Machine-learning estimates for possibly hypothetical materials (not simulated directly).

With ML-r2SCAN+rVV10 with HSE06 band edges, we obtain for Pa-3 RuSe2(100) on Pbcn AlTaO4(001) a CBO (film − the substrate) of -1.3 eV.
With ML-r2SCAN+rVV10 with HSE06 band edges, we obtain for P63mc InN(0001)A on P-3m1 ZrS2(0001) a CBO (film − the substrate) of -1.4 eV.
Calculations on the hexagonal BeO(10-10)/cubic Ge(100) heterointerface with ML-r2SCAN+rVV10 with HSE06 band edges yield a CBO (film − the substrate) of 4.5 eV.
Calculations on the monoclinic ScAl3N4(010) [wurtzite (11-20)]/cubic ScPtSb(110) heterointerface with ML-r2SCAN+rVV10 with HSE06 band edges yield a CBO (film − the substrate) of 1.4 eV.
With ML-r2SCAN+rVV10 with HSE06 band edges, we obtain for the tetragonal HgI2(001)/tetragonal CuInSe2(101) heterointerface a CBO (film − the substrate) of 0.2 eV.
With ML-r2SCAN+rVV10 with HSE06 band edges, we obtain for R-3m NaYS2(10-14) on P-3m1 Mg3Sb2(01-11), fit 2 a CBO (film − the substrate) of 0.2 eV.
Calculations on the hexagonal ZnO(10-10)/sillenite-type Bi12GeO20(100) heterointerface with ML-r2SCAN+rVV10 with HSE06 band edges yield a CBO (film − the substrate) of -0.7 eV.
With ML-r2SCAN+rVV10 with HSE06 band edges, we obtain for the InSe(0001) (P63/mmc)/orthorhombic BaPdS2(010) heterointerface a CBO (film − the substrate) of -0.8 eV.
Calculations on the tetragonal Ag2BaGeS4(001)/orthorhombic V2MoO8(010) heterointerface with ML-r2SCAN+rVV10 with HSE06 band edges yield a CBO (film − the substrate) of 1.3 eV.
Calculations on Pnma Bi2S3(100) on Pmn21 Te2SO7(010) with ML-r2SCAN+rVV10 with HSE06 band edges yield a CBO (film − the substrate) of -0.1 eV.
With ML-r2SCAN+rVV10 with HSE06 band edges, we obtain for the cubic ZrO2(110)/orthorhombic Ag2SiO3(011) heterointerface a CBO (film − the substrate) of 2.2 eV.
With ML-r2SCAN+rVV10 with HSE06 band edges, we obtain for the C54 RuAl2(101)/orthorhombic La3TaO7(110) heterointerface, coincidence cell 3 a CBO (film − the substrate) of -0.8 eV.
With ML-r2SCAN+rVV10 with HSE06 band edges, we obtain for the orthorhombic CaZrO3(010)/tetragonal AlInP2(112) [zincblende (110)] heterointerface a CBO (film − the substrate) of 0.7 eV.
With ML-r2SCAN+rVV10 with HSE06 band edges, we obtain for the cubic antiperovskite K3OI(100)/tetragonal AgTaF6(001) heterointerface a CBO (film − the substrate) of 0.2 eV.
With ML-r2SCAN+rVV10 with HSE06 band edges, we obtain for Fd-3m C(110) on P21/m ZrSe3(001), fit 2 a CBO (film − the substrate) of 3.4 eV.
Calculations on the monoclinic LaTaO4(100)/cubic YN(100) heterointerface with ML-r2SCAN+rVV10 with HSE06 band edges yield a CBO (film − the substrate) of 1.0 eV.
With ML-r2SCAN+rVV10 with HSE06 band edges, we obtain for P63mc AlN(10-10) on P63/mmc BaAgSb(0001) a CBO (film − the substrate) of 1.2 eV.
Calculations on the cubic KBr(100)/tetragonal BaTiO3(100) heterointerface with ML-r2SCAN+rVV10 with HSE06 band edges yield a CBO (film − the substrate) of 2.8 eV.
With ML-r2SCAN+rVV10 with HSE06 band edges, we obtain for Pm-3m RbCaF3(100) on I-42d CuInSe2(110), fit 2 a CBO (film − the substrate) of 3.6 eV.
With ML-r2SCAN+rVV10 with HSE06 band edges, we obtain for the tetragonal CuGaS2(110)/hexagonal WSe2(0001) heterointerface a CBO (film − the substrate) of 0.0 eV.
With ML-r2SCAN+rVV10 with HSE06 band edges, we obtain for the MoSi2-type OsAl2(001)/monoclinic ScNbO4(11-1) heterointerface a CBO (film − the substrate) of -0.1 eV.
Calculations on the tetragonal WO3(001)/hexagonal K3Sb(0001) heterointerface with ML-r2SCAN+rVV10 with HSE06 band edges yield a CBO (film − the substrate) of -1.2 eV.
Calculations on the rhombohedral InF3(10-11)/rhombohedral MgCN2(01-12) heterointerface with ML-r2SCAN+rVV10 with HSE06 band edges yield a CBO (film − the substrate) of -2.7 eV.
With ML-r2SCAN+rVV10 with HSE06 band edges, we obtain for the cubic NaF(100)/trigonal SrMg2N2(0001) heterointerface, coincidence cell 2 a CBO (film − the substrate) of 0.1 eV.